{"compound": "MgZn2S4", "space_group": "I41/amd", "system": "at 300 K", "method": "ML-r2SCAN+U", "heat capacity weighted anharmonic linewidth percent of frequency": 1.99}
{"compound": "BiGeTe3", "space_group": "P-31m", "system": "at 300 K", "method": "ML-r2SCAN+rVV10", "heat capacity weighted anharmonic linewidth percent of frequency": 1.75}
{"compound": "Na3La2BeGe2As", "space_group": "P1", "system": "at 300 K", "method": "ML-r2SCAN+rVV10", "heat capacity weighted anharmonic linewidth percent of frequency": 2.03}
{"compound": "ScMoO4Cl", "space_group": "C2/m", "system": "at 300 K", "method": "ML-r2SCAN meta-GGA", "heat capacity weighted anharmonic linewidth percent of frequency": 5.01}
{"compound": "Fr2LiNbS4", "space_group": "P-1", "system": "at 300 K", "method": "ML-r2SCAN+rVV10", "heat capacity weighted anharmonic linewidth percent of frequency": 5.14}
{"compound": "TiTaO4", "space_group": "Cmcm", "system": "at 300 K", "method": "ML-r2SCAN+U", "heat capacity weighted anharmonic linewidth percent of frequency": 1.75}
{"compound": "As4SeS2", "space_group": "Pnma", "system": "at 300 K", "method": "ML-r2SCAN+rVV10", "heat capacity weighted anharmonic linewidth percent of frequency": 1.36}
{"compound": "BaLi2BeCu2P2O10", "space_group": "P21", "system": "at 300 K", "method": "ML-r2SCAN+U", "heat capacity weighted anharmonic linewidth percent of frequency": 2.64}
{"compound": "Cs2AgAuI6", "space_group": "P1", "system": "at 300 K", "method": "ML-r2SCAN+rVV10", "heat capacity weighted anharmonic linewidth percent of frequency": 7.90}
{"compound": "K2Zn3Se4", "space_group": "Ibam", "system": "at 300 K", "method": "ML-r2SCAN meta-GGA", "heat capacity weighted anharmonic linewidth percent of frequency": 4.68}
{"compound": "Rb4La3YSe8", "space_group": "R-3m", "system": "at 300 K", "method": "ML-r2SCAN+rVV10", "heat capacity weighted anharmonic linewidth percent of frequency": 1.42}
{"compound": "Rb2Zr(ClO3)6", "space_group": "R-3", "system": "at 300 K", "method": "ML-r2SCAN meta-GGA", "heat capacity weighted anharmonic linewidth percent of frequency": 5.52}